Crystal	Space group	System	Functional	Remark	Result
Y$_5$SSe$_4$	Immm	-	ML-DFT-r2SCAN	-	plasma energy 5.59 eV
TlAgTe	Pnma	neutral Ag vacancy, Ag-rich	ML-r2SCAN+rVV10	-	ΔE$_f$ 0.34 eV
a-HfO$_2$ with a largely disordered LaMg overlayer	-	-	ML-DFT-r2SCAN	a learned potential made the glass	unrelaxed work of adhesion 3.08 J m⁻²
NpF5	I4/m	-	ML-DFT-r2SCAN	-	bulk modulus 28.8 GPa
LuRh$_2$O$_4$I	P4/mmm	-	ML-DFT-r2SCAN	without LO-TO splitting	highest optical phonon frequency at Γ 622 cm⁻¹
Hg in Mo at 500 K	-	-	ML-DFT-r2SCAN	-	grain boundary segregation free energy -1.31 eV
TiHf$_6$Tb$_5$	P31m	-	ML-DFT-r2SCAN	-	plasma energy 2.32 eV
R-3c NaNO3(11-20) on Fm-3m Cu(111), fit 2	-	-	ML-r2SCAN+rVV10	this method failed a lab check	work of separation W$_{sep}$ 0.67 J m⁻²
ZrRhSb	F-43m	(111) surface	ML-DFT-r2SCAN	-	surface energy γ 1.81 J m⁻²
CsK$_3$As$_2$O$_5$	Cm	-	ML-DFT-r2SCAN	-	hole effective mass 4.5 m₀
CsYSiS4	C2/m	S vacancy, in the growth that favours it most	ML-r2SCAN+rVV10 with HSE06 band edges	further charges may be stable	formation energy (E$_F$ = E$_g$/2) 1.53 eV
Ge	C2/m	single phosphorus impurity atom	ML-r2SCAN+rVV10	-	heat of solution with respect to the pure elemental solute 0.21 eV
Sr6LaIn14Ni4Ru2	Amm2	-	ML-DFT-r2SCAN	-	predicted VBM–CBM gap 0.00 eV
Ba$_8$Y$_3$Mg$_2$Al$_3$S$_{19}$	P-1	-	ML-r2SCAN and r2SCAN+rVV10	-	total (electronic + ionic) dielectric constant 14.1
Rb2AgNbS4	Fddd	Re on Nb's site	ML-r2SCAN+rVV10 with HSE06 band edges	further charges may be stable	transition level ε(0/+1) measured from the VBM 1.28 eV
CaV$_2$O$_6$	C2/m	Ca vacancy ($\mathrm{Vac_{Ca}}$) diffusion, ion charge: 2, path: the easiest	ML-r2SCAN on a learned potential's paths	-	diffusion energy barrier 1.17 eV
Bi$_5$S$_7$	C2/m	-	ML-r2SCAN+rVV10	-	predicted VBM–CBM gap 0.00 eV
amorphous Mg56Ga44 oxide	-	-	ML-r2SCAN+rVV10	a learned potential made the glass	material density 4.09 g/cm^3
a-Co–Fe–B (48 at.% Co, 28 at.% Fe and 24 at.% B)	-	-	ML-DFT-r2SCAN	a learned potential made the glass; the modulus is about 15% above a fully relaxed glass's	Young's modulus of elasticity 188 GPa
Ba2CuNb2O10Ta	P4/mmm	(1 1 2) face	ML-DFT-r2SCAN	-	ionisation energy 4.30 eV
Sr$_2$Co(LaO$_3$)$_2$ (001) surface	C2/m	from the bulk band edges	ML-DFT-HSE06	-	ionisation energy 4.20 eV
WC on AlGaN2(10-10)	-	-	ML-DFT-r2SCAN	-	interface energy per unit area 3.46 J m⁻²
K$_4$Mg$_2$PbSn	Amm2	$\mathrm{Pb_{Sn}}$ center	ML-DFT-HSE06	further charges may be stable	transition level ε(-1/0) measured from the VBM 0.66 eV
Fr$_2$HgO$_2$	R-3m	-	ML-DFT-r2SCAN	-	total (electronic + ionic) dielectric constant 7.3
AgMnHF$_6$	P1	-	ML-r2SCAN+U	-	conduction-band effective mass 2.33 m₀
amorphous Ge71Cu29 oxynitride with 37% N	-	-	an ML model of a learned potential	-	mass density ρ$_m$ 3.95 g/cm^3
Mn$_5$Co	Cmmm	interchange of one Co atom and one Mn atom, charge: 0	ML-DFT-r2SCAN	-	energy cost of swapping two nearby atoms -0.18 eV
amorphous Ge oxynitride with 28% N	-	-	ML-DFT-r2SCAN	a learned potential made the glass	energy of formation per atom -1.60 eV per atom
Ca3Rh4Si4	I-43m	-	ML-DFT-r2SCAN	-	predicted VBM–CBM gap 0.00 eV
NbO$_3$	I-42d	-	ML-DFT-r2SCAN	-	r2SCAN electronic dielectric constant 4.92
FrCsEu$_2$P$_2$	Cm	-	ML-r2SCAN+rVV10	-	predicted VBM–CBM gap 0.00 eV
Gd$_2$MoO$_6$	P2$_1$2$_1$2$_1$	interstitial Gd ($\mathrm{Gd_{i}}$) diffusion, ion charge: 3, path: the easiest	ML-r2SCAN on a learned potential's paths	-	diffusion energy barrier 0.57 eV